Task: estimate the ML-HSE06 result for Al2RaTe4 (I422).
Answer: estimated direct band gap 2.7 eV

Task: estimate the ML-r2SCAN result for Al2SnP (Pmmn).
Answer: ρ·λ 19 ×10⁻¹⁶ Ω m²

Task: estimate the ML-r2SCAN result for Al2AuCu2 (Cmmm).
Answer: spin polarization at the Fermi level 0 %

Q: What does ML-r2SCAN give for FeSc3O (P63/mmc)?
A: The imaginary part of the dielectric constant due to interband transitions at 0.75 eV is 33.